# Output of a DFT surrogate for materials that may not exist

[ML-DD-RSH-CAM] Ga3YN4 (Cm), Mg on Y's site (remark: further charges may be stable): charge-state transition level (0/-) referenced to the VBM = 1.1 eV